Surrogate-model predictions

{"compound": "Fm-3m NdTe(100)/P-31m CdAs2O6(10-12)", "method": "ML-r²SCAN+rVV10", "remark": "this method failed a lab check: work of separation", "separation work [J m⁻²]": 2.1}
{"compound": "Fd-3m LaPt2(111) on Fd-3m ZnAl2O4(111)", "method": "ML-r²SCAN+rVV10", "remark": "this method failed a lab check: work of separation", "separation work [J m⁻²]": 3.9}
{"compound": "C2/m Ni3Sn4(100)/Im-3m V(110)", "method": "ML-r²SCAN+rVV10", "separation work [J m⁻²]": 3.7}
{"compound": "Pnma IrGe(011)/Cmcm ZrSi2(001)", "method": "ML-r²SCAN+rVV10", "separation work [J m⁻²]": 2.7}
{"compound": "P6_422 TaSi2(0001)/Fm-3m Ni(111)", "method": "ML-r²SCAN+rVV10", "separation work [J m⁻²]": 4.7}
{"compound": "P6/mmm YbSi2(10-11) on Pm-3m HoHg(110)", "method": "ML-r²SCAN+rVV10", "separation work [J m⁻²]": 2}
{"compound": "Fm-3m Al(110)/Fd-3m NdMg2(110)", "method": "ML-r²SCAN+rVV10", "separation work [J m⁻²]": 2.1}
{"compound": "Pm-3m YB6(110) on P6/mmm VB2(10-12)", "method": "ML-r²SCAN+rVV10", "separation work [J m⁻²]": 3.7}
{"compound": "P6/mmm LaGa2(10-12) on Pa-3 RuSe2(100)", "method": "ML-r²SCAN+rVV10", "remark": "this method failed a lab check: work of separation", "separation work [J m⁻²]": 1.9}
{"compound": "Fm-3m Cu(100)/C2/m Ti8Se3(20-1)", "method": "ML-r²SCAN+rVV10", "separation work [J m⁻²]": 3.5}
{"compound": "Ccce AuSn4(010)/Fm-3m TbAs(100)", "method": "ML-r²SCAN+rVV10", "separation work [J m⁻²]": 0.8}
{"compound": "P6_3/mmc Sr(10-10)/Fm-3m Ar(111)", "method": "ML-r²SCAN+rVV10", "remark": "this method failed a lab check: work of separation", "separation work [J m⁻²]": 0.1}
{"compound": "Fm-3m HfB12(110)/P6_3/mmc LiO(11-20)", "method": "ML-r²SCAN+rVV10", "remark": "this method failed a lab check: work of separation", "separation work [J m⁻²]": 4.6}
{"compound": "Pm-3m YPt3(111)/Pm-3m BaSnO3(100)", "method": "ML-r²SCAN+rVV10", "remark": "this method failed a lab check: work of separation", "separation work [J m⁻²]": 2.1}
{"compound": "Fm-3m Co2MnGe(100) on R-3m Ba3Nb2O8(01-12)", "method": "ML-r²SCAN+rVV10", "remark": "this method failed a lab check: work of separation", "separation work [J m⁻²]": 1}
{"compound": "P4_2/mnm IrO2(101)/Fm-3m Ir(111)", "method": "ML-r²SCAN+rVV10", "separation work [J m⁻²]": 2.7}